Task: estimate the ML-r2SCAN result for B2 TbTl.
Answer: second-order elastic constant C12 59 GPa

Task: estimate the ML-r2SCAN+rVV10 result for Sc2Sr2Bi2Se (I4/mmm).
Answer: second-order elastic constant C12 15 GPa